Estimates for ideal, clean interfaces

{"formula": "Fm-3m TaN(100) on P4/mmm K2PdCl4(201)", "xc": "surrogate r²SCAN+rVV10", "remark": "this method failed a lab check: work of separation", "ideal work of separation [J/m^2]": 0.61}